Estimates for ideal, clean interfaces

Li(110) on MgWO4(010) (wolframite structure); ML-predicted r2SCAN+rVV10 (remark: this method failed a lab check: a work of adhesion's change between two substrates); work of interfacial separation per unit area: 1.24 J/m^2
Ti5Te4(110) (I4/m)/TmMg(100) (Pm-3m) interface; ML-predicted r2SCAN+rVV10; interface separation energy: 1.78 J/m^2
CoAl(110) on SrO-ended SrTiO3(001) (cubic perovskite structure); ML-predicted r2SCAN+rVV10 (remark: this method failed a lab check: a work of adhesion's change between two substrates); work of interfacial separation per unit area: 0.84 J/m^2
Ti3InN(100) (Pm-3m)/tantalum nitride (11-20) (P-62m) interface; ML-predicted r2SCAN+rVV10; interface separation energy: 4.7 J/m^2